All results below come from a machine-learned surrogate that estimates what the named method would give; none is a calculation or measurement. Some random noise has been added.

The estimated r²SCAN+rVV10 data give the work of separation for In (101) in contact with ScB₂ (101̄1) across an interface containing Cl at a coverage of 1 ML (remark: this method has passed no lab check, and failed one on pairs that react) as 0.6 J/m2.
Estimated DFT (r2SCAN) | the Zn_i defect at the boundary between Si (100) and a film of SiO₂ (remark: an idealized interface; a learned potential made the glass) | bulk-to-interface segregation energy | -0.9 eV
The estimated r²SCAN+rVV10 interfacial work of separation (both surfaces relaxed, impurity retained by the one that binds it more strongly) for the Pd (001)/YOF (0001) junction incorporating H at 1.07 monolayer coverage (remark: this method failed a lab check: a work of adhesion's change between two substrates) is 0.49 J/m2.
The entry for a single Mo interstitial at the boundary between Ge (100) and a film of Cr (remark: an idealized interface) records the estimated DFT (r2SCAN) interfacial dopant segregation energy as -3.65 eV.
Estimated total neutral-cluster binding energy for a vacancy whose nearest neighbours include one Sn and two C in diamond-cubic Ge (Fd-3m) (estimated hybrid DFT (HSE06)): 0.7 eV.
Modelling As on Sb's site next to Cl on Sb's site in zinc-blende GaSb (F-43m) with estimated hybrid DFT (HSE06), one finds that the binding energy (positive if they attract) (between neutral defects) is -0.1 eV.
Our estimated hybrid DFT (HSE06) estimate of the E_bind for neutral pair from neutral constituents (> 0 is attractive) for a nearest-neighbor S_i–Ag_Al pair in rhombohedral AlLaO3 (R-3c, no. 167) is about 0.93 eV.
For the relaxed separation work (lower of the values for leaving the impurity on the film or on the substrate) for the Ru (0001)-on-B-ended NbB₂ (0001) interface carrying N at 0.22 monolayer coverage (remark: this method has passed no lab check, and failed one on pairs that react), the estimated r²SCAN+rVV10 value is 3.5 J/m2.
Estimated DFT (r2SCAN) predicts the interfacial work of separation (both surfaces relaxed, impurity retained by the one that binds it more strongly) for the Sn (100)-on-rock salt-structured TaN (001) interface carrying Mn impurities at 1.2e15 cm⁻² (remark: not checked against measurements) to be about 3.89 J/m2.
Density functional theory with estimated r²SCAN+rVV10 puts the relaxed film-substrate work of separation for Nb (110) on HfSiO₄ (101) with 13.2 atoms of O per square nanometre where the two meet (remark: this method failed a lab check: a work of adhesion's change between two substrates) at 1.2 J/m2.
Estimated hybrid DFT (HSE06) predicts the binding energy (positive if they attract) (between neutral defects) for the Ru_Si–Ta_Si complex in Si-I to be 2.37 eV.
Entry for Sb on a host lattice site at the interface of LaSi₂ on Ge (100) (remark: an idealized interface): estimated DFT (r2SCAN) interfacial dopant segregation energy = -1.6 eV.
The short answer is that the estimated DFT (r2SCAN) solute segregation energy (energy with the dopant at its preferred interface site less that with it in the semiconductor) for N substituting for Si at the interface that Si (110) forms with ZrVSi (relaxed from COD 9008332) (remark: an idealized interface) is -3.1 eV.
The best-site segregation energy (interface minus semiconductor interior) obtained with estimated DFT (r2SCAN) for Hf₂Cu on Si (100) with As occupying one Si site at the interface (remark: an idealized interface) is -1.5 eV.
